Machine-learning estimates, not calculations

1. wurtzite ZnO (P63mc), complex of Si replacing an O atom and a N_i interstitial: ML-estimated HSE06 pair binding energy at total charge 0 1.15 eV
2. rhombohedral LaAlO3, Be on Al's site next to Ta on Al's site: estimated HSE06 binding energy (positive if they attract) (Be_Al(0) + Ta_Al(+2) → Be_Al–Ta_Al(+2)) 0.25 eV
3. alpha-Al2O3, complex of Fe at an Al site and La in place of one Al atom: ML-HSE06 (remark: shallow levels aren't counted) position of the -1/-2 level above the VBM 7.37 eV
4. α-quartz GeO2 (P3121), Ti in place of one Ge atom next to Y replacing a Ge atom: ML-HSE06 (remark: shallow levels aren't counted) 0/-1 ionization level above the VBM 2.07 eV
5. 2H-MoS2 (P63/mmc), Be-on-Mo substitution and Mo on the S sublattice on neighbouring sites: ML-estimated HSE06 (remark: shallow levels aren't counted) energy of the +1/0 transition above the valence band top 0.19 eV
6. wurtzite GaN, interstitial hydrogen beside tellurium replacing a nitrogen atom: surrogate HSE06 fixed-charge binding energy (q = +2) -0.33 eV
7. wurtzite AlN (P63mc), As on the Al sublattice in the first coordination shell of a single Re atom replacing Al: estimated HSE06 stabilization energy of the pair in As_Al(+2) + Re_Al(+2) → As_Al–Re_Al(+4) -1.94 eV
8. β-Ga2O3, C on Ga's site next to interstitial Mn: estimated HSE06 complex binding energy, C_Ga(+1) + Mn_i(0) → C_Ga–Mn_i(+1) 1.39 eV
9. orthorhombic NiSi, Ag_Si + V_Si complex: surrogate r2SCAN migration barrier 1.81 eV
10. m-HfO2, Ag_Hf-C_i complex: ML-predicted HSE06 binding energy (positive if they attract) (Ag_Hf(-3) + C_i(0) → Ag_Hf–C_i(-3)) 1.12 eV
11. Y2O3, N_int in the -1 charge state, bixbyite: ML-estimated r2SCAN migration barrier 1.63 eV
12. rutile SnO2 (P42/mnm), nearest-neighbor pair of a zinc atom occupying a tin site and a Li_Sn substitution: ML-HSE06 (remark: shallow levels aren't counted) thermodynamic -1/-2 level above the valence band 1.67 eV
13. monoclinic ZrO2, Cd at a site normally held by Zr directly beside K substituting for Zr: estimated HSE06 complex binding energy for total charge -1 1.48 eV
14. germanium, Ge monovacancy directly beside a single K interstitial: ML-HSE06 binding energy of the 0 complex 0.93 eV
15. zinc-blende Si0.5Ge0.5 (F-43m, cubic), complex of B replacing Si and vanadium replacing Si, alloy in an ordered configuration: ML-hybrid DFT (HSE06) (remark: shallow levels aren't counted) (-2/-1) thermodynamic transition level above the valence band edge 0.95 eV
16. α-quartz SiO2, nearest-neighbour pair of the Fe_i defect and substitutional Na on the Si site: ML-estimated HSE06 (remark: shallow levels aren't counted) ε(-2/-3) referenced to the valence band edge 6.98 eV